Rough figures, taken from calculations and perturbed at random

m-ZrO2, (C_O + V_O) complex by approximate HSE06 hybrid DFT -> (0/1-) level's depth below the conduction band minimum 0.62 eV
cubic Y2O3 (space group Ia-3), F on O's site next to Zr on Y's site by approximate HSE06 hybrid DFT -> association energy (isolated defects minus complex) for E_F = E_v + E_g/2 0.17 eV
hexagonal La2O3, (H_i + O_i) complex by approximate HSE06 hybrid DFT -> (1+/1-) level's depth below the conduction band minimum 3.32 eV
CdTe, (Ag_Cd + As_Te) complex by approximate HSE06 hybrid DFT (remark: the host may rearrange around Ag_Cd–As_Te(0); the host may rearrange around As_Te(+1)) -> association energy (isolated defects minus complex) for Ag_Cd¹⁻ + As_Te¹⁺ ⇌ (Ag_Cd-As_Te)⁰ 0.56 eV
ordered Hf0.5Zr0.5O2 (space group Pc), (Ga_Hf + La_Hf) complex, modeled as an ordered alloy by approximate HSE06 hybrid DFT (remark: the host may rearrange around Ga_Hf–La_Hf(+1); a lower state of Ga_Hf–La_Hf(+1) may be missing; the host may rearrange around Ga_Hf–La_Hf(0)) -> (1+/0) level's depth below the conduction band minimum 4.67 eV
Si, (Au_Si + C_Si) complex by approximate HSE06 hybrid DFT -> association energy (isolated defects minus complex) for n-type limit, E_F = E_c 0.34 eV
monoclinic HfO2, (V_Hf + V_O) complex by approximate HSE06 hybrid DFT (remark: the host may rearrange around v_Hf–v_O(+2); a lower state of v_Hf–v_O(+2) may be missing; the host may rearrange around v_Hf–v_O(+1)) -> (2+/1+) level relative to the valence band maximum 0.87 eV
β-Ga2O3 (space group C2/m), (Ti_Ga + Zn_Ga) complex by approximate HSE06 hybrid DFT -> (2+/1+) level's depth below the conduction band minimum 4.12 eV